Estimates, from a fitted model

For each compound: ML-estimated lattice constant a [Å]; ML-estimated bulk modulus B [GPa]; ML-estimated Debye θ [K]; ML-estimated melting temperature [K]
Ni2HfGe (Fm-3m, no. 225) 6.016 168 290 1750
Ag3TlF6 (I4/mmm, no. 139) 7.33 55 160 741
LaNi4P2 (P4_2/mnm, no. 136) 7.47 154 410 1624
CsLiS (P4/nmm) 4.500 23.1 230 1086
Pd7Al3 (Im-3m) 5.250 173 330 1628
Ru2S2O7 (Fd-3m, no. 227) 9.14 82 400 952
NdCo1.71P0.02As1.98 (I4/mmm, no. 139) 4.015 84 310 1617
CuAl2Se3F (F-43m, no. 216) 7.04 53 270 1209
SnVF6 (Fm-3m, no. 225) 8.54 32.2 250 963
SrLi2Mg2Ge2 (R-3m, no. 166) 4.450 43.7 370 1200
Sm2CoAl4Sb2 (I4/mmm, no. 139) 4.877 80 300 1475
CsDySe2 (R-3m) 4.237 39.2 200 1730
ScRh3B0.57C0.43 (Pm-3m, no. 221) 4.146 217 400 1866
La2Co16.4Ti0.6 (R-3m, no. 166) 7.16 130 340 1496
Y0.95Ho0.05Mn2.65Zn15.89In3.46 (Fd-3m, no. 227) 11.34 82 310 1042
BaSi4 (I4/mmm) 5.853 56 380 1324
CuIn0.85Ga0.15Se2 (I-42d, no. 122) 5.788 57 230 1193
YSbS4 (Fm-3m, no. 225) 7.76 48.3 260 1231
SmPt0.62Si1.38 (I41/amd) 4.920 121 340 1986
CaGdPO (R-3m, no. 166) 4.011 85 370 2179
Cs2NaBiS0.24Mo2.76O12 (R3c, no. 161) 10.91 35.4 230 1050
GdRu2Zn10 (P4_2/nnm, no. 134) 9.07 111 320 1335
FeBiTeO6 (P-3, no. 147) 5.073 139 390 1343
Hg5OTe4 (R3m, no. 160) 5.627 47.4 130 814